Just to confirm, the room-temperature ML-estimated lattice constant a of cubic CaHfF$_6$ is 0.816 nm.

Just to confirm, the room-temperature ML-estimated lattice constant a of Zr$_2$Ga$_2$O$_7$ [Fd$\bar{3}$m] is 1.027 nm.

Just to confirm, the room-temperature ML-estimated lattice constant a of Tb$_4$Co$_7$Sb$_6$ [Im$\bar{3}$m] is 1.006 nm.